Machine-learning estimates, not calculations

Within ML-estimated HSE, the magnesium–tungsten complex (Mg_Be–W_Be) in wurtzite beryllium oxide in #186 is found to have an E_bind for Mg_Be⁻² + W_Be⁻² → (Mg_Be-W_Be)⁻⁴ (positive = bound) of 0.29 eV.
Within estimated HSE, the fluorine–carbon complex (F_C–Cᵢ) in 4H-silicon carbide is found to have an E_bind for F_C⁺¹ + Cᵢ⁻¹ → (F_C-Cᵢ)⁰ (positive = bound) of 4.67 eV.